Estimates, from a fitted model

# ML-estimated enthalpy of formation ΔH_f [eV/atom]; ML-estimated linear thermal expansion coefficient [10⁻⁶ K⁻¹]
Ca2PdO4: -2.21 12.1
Ag4Fe2S7Si: -0.45 8.1
BaH12Cl2O6: -1.31 27.5
SnTe2: -0.21 14.6
CaAg2O2: -1.41 15.5
Pd2TiSi: -0.75 13.3
Ag2MoO3: -1.18 10.3
TlCBr5: -0.30 36.0
Ga4O: -0.59 13.9
Zn13Ir: -0.14 21.1
Cs2LiLuCl6: -2.49 35.3
Sn6PtSe6S8: -0.43 12.7
LuMo8: -0.01 6.5
Li2Ho6TeAs2O18: -2.90 9.6
K3BeMo6Cl15: -1.41 28.6
RbCdCoBr5: -1.18 26.8
Pr0.7Dy0.3B5.87: -0.48 5.9
CsCa0.99Tm0.01Cl3: -2.67 31.2
Gd0.63CoBi0.37O2.968: -2.12 9.7
CsP3: -0.38 27.9
MnN3O2: -0.47 21.5
RuC2: 0.26 4.9
Rb2LiVSe4: -1.14 28.9
Ni8Mg2B3: -0.34 11.6